Properties predicted by machine learning for real and hypothetical materials (not first-principles results)

LiSO3F (space group P21/c)
functional: ML-DFT (r2SCAN)
strongest infrared line: 1198 cm-1

gadolinium magnesium chromium sulfide (Gd2Mg7Cr17S40) (space group No. 31)
functional: ML-DFT (r2SCAN)
strongest infrared line: 317 cm-1

actinium nickel plutonium oxide (AcNiPuO6) (space group No. 149)
functional: ML-PBEsol+U
strongest infrared line: 450 cm-1

Cu2Ta4O11 (space group Cc)
functional: ML-r2SCAN and HSE06
strongest infrared line: 442 cm-1

Ag2SnGeTe4 (space group No. 31)
functional: ML-DFT (r2SCAN)
strongest infrared line: 160 cm-1

calcium indium chloride (CaInCl3) (space group No. 62)
functional: ML-r2SCAN+rVV10 and r2SCAN
strongest infrared line: 218 cm-1

cobalt tin sulfide (Co4SnS8) (space group No. 216)
functional: ML-DFT (r2SCAN)
strongest infrared line: 348 cm-1

manganese gallium bromide (Mn3GaBr12) (space group No. 2)
functional: ML-PBEsol+U
strongest infrared line: 225 cm-1

Ag2ZnSiTe2Se2 (space group No. 5)
functional: ML-r2SCAN+rVV10 and r2SCAN
strongest infrared line: 389 cm-1

potassium terbium sulfide (KTbS2) (space group No. 166)
functional: ML-r2SCAN+rVV10 and r2SCAN
strongest infrared line: 185 cm-1

Y2U2In4W4O27 (space group No. 60)
functional: ML-DFT (r2SCAN)
strongest infrared line: 702 cm-1

Na2MgGeS4 (space group No. 121)
functional: ML-DFT (r2SCAN)
strongest infrared line: 330 cm-1

ScGeO2(BO3) (space group No. 2)
functional: ML-DFT (r2SCAN)
strongest infrared line: 1201 cm-1

TlSbAsPO6 (space group No. 12)
functional: ML-r2SCAN+rVV10 and r2SCAN
strongest infrared line: 930 cm-1

K2ZnH4 (potassium tetrahydridozincate) (space group No. 136)
functional: ML-DFT (r2SCAN)
strongest infrared line: 972 cm-1

RaSrMgWO6 (space group No. 2)
functional: ML-DFT (r2SCAN)
strongest infrared line: 424 cm-1